# Predictions of a model fitted to DFT for materials that may not exist (not calculations)

We ran ML-r²SCAN on the (101) surface of Ni5Mn2Si (No. 55) and found that its work function Φ is 4.50 eV.